Surrogate-model predictions

crystal	symmetry	case	functional	remark	ε(0/+) − Ev [eV]
4H-SiC	P63mc, hexagonal	pair made of vanadium in an interstitial position and Nb on the C site	ML-HSE	shallow levels aren't counted	2.18